Rough figures, taken from calculations and perturbed at random.

In approximate r²SCAN, the unrelaxed work of separation associated with crystalline AlMo in contact with Al2O3, with 4.5 interfacial O atoms per nm² (remark: a learned potential made the glass) is 2.7 J/m2.
Next is monolayer MoSe2 on Zn(0001), where approximate r²SCAN+rVV10 puts the unrelaxed work of separation W_sep at about 0.5 J/m2.
Note that the approximate r²SCAN unrelaxed work of separation for crystalline Cr on amorphous HfO2 (remark: a learned potential made the glass) is about 2.7 J/m2.
Approximate r²SCAN+rVV10 predicts the unrelaxed work of separation W_sep for 1L-MoSSe (Se side down) contacted by TaN(100) to be 1.7 J/m2.
If approximate r²SCAN is used for crystalline Ti3Hf in contact with ZrO2, with 7 interfacial O atoms per nm² (remark: a learned potential made the glass), the resulting unrelaxed work of separation is 3.37 J/m2.
We consider 1L-SnS contacted by HfN(100) (remark: the sheet didn't stay whole), for which the approximate r²SCAN+rVV10 unrelaxed work of separation W_sep is 2.16 J/m2.
As for crystalline Cd in contact with ZrO2 (remark: a learned potential made the glass), the unrelaxed work of separation with approximate r²SCAN comes out at about 0.0 J/m2.
[approximate r²SCAN] The unrelaxed work of separation for largely disordered NiSr on amorphous HfO2 (remark: a learned potential made the glass) is 2.86 J/m2.
Within the approximate r²SCAN+rVV10 approximation, the unrelaxed work of separation W_sep for 1L-phosphorene contacted by Cd(10-10) takes the value about 0.65 J/m2.
Result for 1L-BiOBr contacted by TaSe2, approximate r²SCAN+rVV10 level, unrelaxed work of separation W_sep: about 0.17 J/m2.
Property: unrelaxed work of separation; system: Cr on amorphous HfO2 (remark: a learned potential made the glass); approximate r²SCAN value: 2.72 J/m2.
Here the unrelaxed work of separation for largely disordered PtY in contact with HfO2 (remark: a learned potential made the glass) is given by approximate r²SCAN as 3.7 J/m2.
Going by approximate r²SCAN, the unrelaxed work of separation for largely disordered Hf3Pt in contact with HfO2, with 4.5 interfacial O atoms per nm² (remark: a learned potential made the glass) should be 4.12 J/m2.
With exchange and correlation described by approximate r²SCAN, the unrelaxed work of separation for crystalline W3TiN4 on amorphous HfO2 with 4.5 O/nm² between them (remark: a learned potential made the glass) is 4.60 J/m2.
Turning to 1L-MoTe2 contacted by Nb2CS2, the approximate r²SCAN+rVV10 unrelaxed work of separation W_sep amounts to about 0.01 J/m2.
